Values estimated by a neural network for possibly hypothetical materials (not first-principles results).

ML-r2SCAN+rVV10 run on MnPu2Te6 (P-3m1, no. 164) finished: transverse sound velocity = 1.40 km/s
ML-DFT (r2SCAN) run on Ir2Mg3PdY3 (P-62m, no. 189) finished: transverse sound velocity = 2.16 km/s
ML-DFT (r2SCAN) run on Co4MgSc3 (R-3m, no. 166) finished: transverse sound velocity = 3.35 km/s
ML-DFT (r2SCAN) run on Gd3Ge6Ni4Te2 (P3, no. 143) finished: transverse sound velocity = 2.33 km/s
ML-DFT (r2SCAN) run on K2NaVO4 (P21/m) finished: transverse sound velocity = 2.63 km/s
ML-DFT (r2SCAN) run on Ce2HgO4 (I4122, no. 98) finished: transverse sound velocity = 2.04 km/s
ML-DFT (r2SCAN) run on Al4Ca12Ir9Pt12Sc3 (R-3m, no. 166) finished: transverse sound velocity = 2.21 km/s
ML-r2SCAN+rVV10 run on SSeW (R3m, no. 160) finished: transverse sound velocity = 2.21 km/s